Surrogate-model predictions

| crystal | method | remark | result |
|---|---|---|---|
| Ce(001)–CoSi(110) interface | surrogate r2SCAN+rVV10 | this method has passed no lab check, and failed one on pairs that react | reversible work per unit area to separate the interface into two free surfaces 3.25 J/m² |
| B2 PrMg(111)/cubic Cu3Au(111) | surrogate r2SCAN+rVV10 | - | work per unit area to separate the interface into two free surfaces 2.54 J/m² |